crystal  symmetry  system  method  remark  result
Y8Mn2V10Pd9  R-3m, no. 166  -  ML-r²SCAN  -  predicted VBM–CBM gap 0.0 eV
amorphous Ge11Sb25Si15Te40Se9  -  -  an ML model of a learned potential  -  density (d) 5.0 g/cc
KAgO(211) (I4/mmm) covered by Rb2O(110) (Fm-3m)  -  -  ML-r²SCAN+rVV10  this method failed a lab check  ideal work of separation 0.5 J m⁻²
Zr3Ta9Al8Ru4  R3, no. 146  -  ML-r²SCAN  -  compression modulus 178 GPa
InGaSb (In fraction 0.0625)/GaSb heterostructure (substrate: GaSb(001))  -  -  ML-HSE06 + spin-orbit coupling  this method failed a lab check  band offset VBM(first layer) − VBM(second layer) 0.0 eV
NbIr3 on diamond(001)  -  -  ML-r²SCAN with HSE06 band edges  this method failed a lab check  φBn 4.4 eV
AgVTe4  Fmm2, no. 42  -  ML-r²SCAN+rVV10  -  G-modulus 17 GPa
CaPbO2  R-3m, no. 166  (10-14) face  ML-r²SCAN+rVV10  -  specific surface energy 0.5 J m⁻²
amorphous tantalum-gallium-arsenic-antimony alloy (63 at.% Ta, 18 at.% Ga, 15 at.% As and 4 at.% Sb)  -  -  ML-r²SCAN+rVV10  a learned potential made the glass  Young's modulus 146 GPa
1L MoSSe (S side down) supported on NiTe2  -  -  ML-r²SCAN+rVV10  -  ideal work of separation (unrelaxed) 0.3 J m⁻²
Be4RuO6  R-3c, no. 167  (11-20) face, from the bulk band edges  ML-r²SCAN  -  ionization potential (IP) 5.4 eV
RbSmO2(0001) (R-3m) covered by CaS(100) (Fm-3m)  -  -  ML-r²SCAN+rVV10  this method failed a lab check  ideal work of separation 0.1 J m⁻²
Sr2AlRhO6  P63mc, no. 186  (10-10) face  ML-RPBE  -  H adsorption energy (RPBE) -1.5 eV
PrAmYb2S6  P21/m, no. 11  -  ML-r²SCAN+rVV10  -  ΔEf -2.1 eV atom⁻¹
ScIrSn  P-62m, no. 189  (20-21) face  ML-GGA-PBEsol  -  specific surface energy 1.5 J m⁻²
SrNi2Cu  R-3m, no. 166  -  ML-r²SCAN  -  ΔEf 0.0 eV atom⁻¹
MgZr2Sc3AlPd4  R-3m, no. 166  -  ML-r²SCAN  -  compression modulus 111 GPa
Y6Co8Ni6Ge3As3  Cmm2, no. 35  (011) face  ML-r²SCAN  -  CH3 adsorption energy (r2SCAN) -0.1 eV
CaMg(AsO4)F  C2/c  Al on O's site  ML-HSE  further charges may be stable  (0/−1) defect level above the top of the valence band 4.5 eV
BaRh2Ga2  P21/m  -  ML-r²SCAN  -  compression modulus 81 GPa
TiO2-terminated cubic perovskite-structured SrTiO3(001) with an Au(001) overlayer  -  -  ML-r²SCAN+rVV10  this method failed a lab check  ideal work of separation 0.9 J m⁻²
Ba2TaO3N  Cmcm  -  ML-PBE0  -  ΔEf -2.6 eV atom⁻¹
NaMn2V3O12  P-1, no. 2  -  ML-r²SCAN+U  -  G-modulus 39 GPa
BaSrMnSe3  Pnma  -  ML-r²SCAN+rVV10  -  G-modulus 23 GPa